Estimates for ideal, clean interfaces

Compound & Method & Remark & Work of separation [J/m²] \\
\hline
film of trigonal Ni$_{2}$In$_{3}$(0001) on orthorhombic ZrPtGe(001) & surrogate r²SCAN+rVV10 & - & 2.53 \\
film of tetragonal TaTe$_{4}$(110) on TiSi$_{2}$(001) [Cmcm] & surrogate r²SCAN+rVV10 & - & 0.73 \\
Pm-3m MgPd(110) on Cmc21 Sr2Nb2O7(010) & surrogate r²SCAN+rVV10 & this method failed a lab check: work of separation & 0.96 \\
film of cubic Pd$_{3}$Sn(111) on cubic TmAu(110) & surrogate r²SCAN+rVV10 & - & 2.9 \\
film of rhombohedral Bi$_{4}$Se$_{3}$(0001) on tetragonal BaO$_{2}$(001) & surrogate r²SCAN+rVV10 & this method failed a lab check: work of separation & 0.39 \\
film of fcc Co(111) on cubic HfB$_{12}$(111) & surrogate r²SCAN+rVV10 & - & 5.59 \\
film of bcc W(110) on cubic TaC(100) & surrogate r²SCAN+rVV10 & - & 3.92 \\
film of C15 YPt$_{2}$(110) on cubic Nb$_{3}$Pt(110) & surrogate r²SCAN+rVV10 & - & 4.81 \\
film of trigonal Pr$_{2}$O$_{2}$Se(0001) on cubic RbBr(100) & surrogate r²SCAN+rVV10 & - & 0.28 \\
film of tetragonal MoSi$_{2}$(110) on orthorhombic InS(100) & surrogate r²SCAN+rVV10 & this method failed a lab check: work of separation & 1.16 \\
Fd-3m ScNi2(100) on I41/amd Zr9S2(001) & surrogate r²SCAN+rVV10 & - & 3.75 \\
YSi(010) (CrB type)–Pb(111) interface & surrogate r²SCAN+rVV10 & this method has passed no lab check, and failed one on pairs that react & 1.35 \\